# Learned estimates of DFT results for possibly hypothetical materials

[ML-hybrid DFT (HSE06)] Au3VSe4 in P-43m, no. 215, interstitial Se (Se_i) (remark: further charges may be stable): ε(0/+) − Ev = 0.12 eV
[ML-hybrid DFT (HSE06)] ZrSn3O8 in F-43c, no. 219, Sb on the Sn site (SbSn) (remark: further charges may be stable): ε(0/+) − Ev = 3.83 eV
[ML-hybrid DFT (HSE06)] Na3InN2 in Ia-3, no. 206, C on the N site (CN) (remark: further charges may be stable): ε(0/+) − Ev = 0.76 eV
[ML-DD-RSH-CAM] ZnV2O6 in Pbcn, interstitial Li (remark: further charges may be stable): ε(0/+) − Ev = 2.66 eV
[ML-hybrid DFT (HSE06)] Ca2Al2Hf2O9 in Pbcn, no. 60, Cl on the O site (ClO) (remark: further charges may be stable): ε(0/+) − Ev = 5.63 eV
[ML-r2SCAN with HSE06 band edges] Ba3Te2O9 in P6_3/mmc, no. 194, N on the O site (NO) (remark: further charges may be stable): ε(0/+) − Ev = 0.87 eV
[ML-r2SCAN with HSE06 band edges] Ga3AlP4 in I-42m, Cr on Ga's site (remark: further charges may be stable): ε(0/+) − Ev = 0.59 eV
[ML-hybrid DFT (HSE06)] Cu2GeO4 in Fddd, no. 70, Cl on the O site (ClO) (remark: further charges may be stable): ε(0/+) − Ev = 2.52 eV
[ML-r2SCAN with HSE06 band edges] Al2TiO5 (aluminium titanate) in Cmcm, no. 63, Co on the Ti site (CoTi) (remark: further charges may be stable): ε(0/+) − Ev = 1.04 eV
[ML-r2SCAN+rVV10 with HSE06 band edges] Tl2MgSiS4 in I-42m, no. 121, H interstitial (H_i) (remark: further charges may be stable): ε(0/+) − Ev = 1.24 eV
[ML-r2SCAN with HSE06 band edges] NaZnPO4 (sodium zinc orthophosphate) in P2_1/c, no. 14, Ge on the Na site (GeNa) (remark: further charges may be stable): ε(0/+) − Ev = 4.34 eV
[ML-r2SCAN with HSE06 band edges] CsAlH4 in Pnma, H vacancy (remark: further charges may be stable): ε(0/+) − Ev = 3.87 eV
[ML-r2SCAN with HSE06 band edges] chalcopyrite zinc germanium dinitride, antisite Ge on the Zn sublattice (GeZn) (remark: further charges may be stable): ε(0/+) − Ev = 2.82 eV
[ML-hybrid DFT (HSE06)] SiC (carborundum) in R3m, no. 160, P on the Si site (PSi) (remark: further charges may be stable): ε(0/+) − Ev = 2.77 eV
[ML-hybrid DFT (HSE06)] Be2AlSbTe2 in Cmc2_1, no. 36, missing Be atom (VBe) (remark: further charges may be stable): ε(0/+) − Ev = 0.06 eV
[ML-hybrid DFT (HSE06)] Na3DySb2 in P-3m1, no. 164, Si on the Sb site (SiSb) (remark: further charges may be stable; 4f levels left out): ε(0/+) − Ev = 0.01 eV
[ML-DD-RSH-CAM] GeZrO4 in P-1, no. 2, missing O atom (VO) (remark: further charges may be stable): ε(0/+) − Ev = 3.84 eV
[ML-hybrid DFT (HSE06)] Na2TlNbS4 in Fmm2, no. 42, Pb on the Tl site (PbTl) (remark: further charges may be stable): ε(0/+) − Ev = 2.12 eV
[ML-DD-RSH-CAM] ordered Hg0.5Cd0.5S in Pmn2_1, no. 31, In on the Cd site (InCd) (remark: further charges may be stable): ε(0/+) − Ev = 1.60 eV
[ML-DD-RSH-CAM] TiV4PbO14 in P3m1, no. 156, missing O atom (Va_O) (remark: further charges may be stable): ε(0/+) − Ev = 3.70 eV
[ML-r2SCAN+rVV10 with HSE06 band edges] CsCuBeS2 in Cmme, no. 67, Br on the S site (BrS) (remark: further charges may be stable): ε(0/+) − Ev = 2.31 eV
[ML-hybrid DFT (HSE06)] PbZn3S4 in I-42m, no. 121, interstitial Pb (Pb_i) (remark: further charges may be stable): ε(0/+) − Ev = 1.48 eV
[ML-r2SCAN+rVV10 with HSE06 band edges] In2TeSe in R3m, interstitial Se (remark: further charges may be stable): ε(0/+) − Ev = 0.02 eV
[ML-hybrid DFT (HSE06)] MgZn2SbSe2S3 in P2_1, no. 4, Al on the Zn site (AlZn) (remark: further charges may be stable): ε(0/+) − Ev = 1.15 eV
[ML-hybrid DFT (HSE06)] PtS in P42/m, interstitial Pt (remark: further charges may be stable): ε(0/+) − Ev = 1.02 eV
[ML-r2SCAN+rVV10 with HSE06 band edges] CaYAgTe3 in P21/m, Y on Ca's site (remark: further charges may be stable): ε(0/+) − Ev = 1.09 eV
[ML-r2SCAN with HSE06 band edges] ZnTiO3 in R3c, interstitial Zn (remark: further charges may be stable): ε(0/+) − Ev = 3.90 eV
[ML-r2SCAN with HSE06 band edges] CaGa2O4 (monocalcium gallate) in Pna2_1, no. 33, La on the Ca site (LaCa) (remark: further charges may be stable): ε(0/+) − Ev = 4.84 eV
[ML-r2SCAN+rVV10 with HSE06 band edges] CuC2N3 in Cmcm, Zn on Cu's site (remark: further charges may be stable): ε(0/+) − Ev = 2.54 eV
[ML-hybrid DFT (HSE06)] SiHg6MoO7 in C2/m, no. 12, Cl on the O site (ClO) (remark: further charges may be stable): ε(0/+) − Ev = 0.97 eV
[ML-r2SCAN+rVV10 with HSE06 band edges] BaZrS3 (barium zirconium trisulfide) in Pnma, no. 62, Pr on the Ba site (PrBa) (remark: further charges may be stable; 4f levels left out): ε(0/+) − Ev = 1.83 eV
[ML-r2SCAN with HSE06 band edges] SrSmAlO4 in I4mm, no. 107, Fe on the Sr site (FeSr) (remark: further charges may be stable; 4f levels left out): ε(0/+) − Ev = 2.19 eV